Rough figures, taken from calculations and perturbed at random

Within approximate HSE06, a vacant As site beside In on the Ga site in zinc-blende GaAs is found to have a transition level above valence band (-1/-2) of 1.28 eV. Within approximate HSE06, an empty Mg lattice site and Ti on the Mg sublattice on neighbouring sites in rock-salt MgO is found to have an energy of the -1/-2 transition below the conduction band bottom of 0.55 eV. Within approximate HSE06, the nearest-neighbour pair of Ta on the W sublattice and the W vacancy in bulk 2H-WS2 is found to have a neutral complex dissociation energy of 0.22 eV. Ge substituting for Si next to a Mg atom occupying a Si site in 4H-SiC was studied in approximate HSE06, where its -1/-2 ionization level above the VBM equals 1.02 eV. P atom at an interstitial site [-1] in zircon, ZrSiO4 was studied in approximate r2SCAN, where its hopping barrier for long-range diffusion (along [0 0 1]) equals 0.55 eV. Within approximate r2SCAN, B_i carrying total charge +1 in zinc-blende InP is found to have a hopping barrier for long-range diffusion (in all three dimensions) of 0.58 eV. Within approximate HSE06, the B_Si substitutional defect and an interstitial O atom side by side in zinc-blende SiGe [F-43m] (an ordered alloy) (remark: B_Si(-1) can rearrange into a lower defect) is found to have a binding energy (positive if they attract) (B_Si(-1) + O_i(0) → B_Si–O_i(-1)) of 0.54 eV. A N atom at an interstitial site in wurtzite AlN [P63mc] was studied in approximate HSE06, where its transition level below conduction band (+1/0) equals 3.67 eV. Sn(i)^+2 in Ga2O3 (β-phase) was studied in approximate r2SCAN, where its rate-limiting migration barrier (along [0 1 0]) equals 1.28 eV. Within approximate HSE06, the C-on-O substitution next to Sn occupying one In site in bixbyite In2O3 (remark: C_O–Sn_In(+5) may not be converged; the host may rearrange around C_O(+4)) is found to have a reaction energy gain for C_O(+4) + Sn_In(+1) → C_O–Sn_In(+5) of -0.9 eV. Within approximate HSE06, the nearest-neighbour pair of Sc on the Ga sublattice and P on the N sublattice in wurtzite GaN (remark: P_N–Sc_Ga(+6) can rearrange into a lower defect; P_N–Sc_Ga(+6) may not be converged) is found to have a transition level above valence band (+6/+1) of 0.32 eV. A nearest-neighbor pair of a vacant O site and F at an O site in rhombohedral LaAlO3 was studied in approximate HSE06, where its +3/+2 ionization level above the VBM equals 3.35 eV. Within approximate HSE06, O at an interstitial site adjacent to O occupying one N site in β-Si3N4 (remark: the host may rearrange around O_N(-1); the host may rearrange around O_i(-2)) is found to have a binding energy (positive if they attract) (O_N(-1) + O_i(-2) → O_N–O_i(-3)) of -0.33 eV. Within approximate HSE06, the C_O substitutional defect as a nearest neighbour of substitutional S on the O site in α-quartz SiO2 [P3221] (remark: C_O–S_O(-2) has rearranged away from the named sites) is found to have a binding energy when E_F lies at the conduction band's bottom of 1.36 eV. Within approximate HSE06, Ti on Hf's site next to a vacancy of O in HfO2 [Pca21] is found to have a binding energy (positive if they attract) (Ti_Hf(-1) + v_O(0) → Ti_Hf–v_O(-1)) of -0.14 eV. The C_S-W_Mo complex in molybdenite (MoS2) [P63/mmc] was studied in approximate HSE06, where its pair binding energy for a Fermi level at the conduction band's bottom equals 0.37 eV.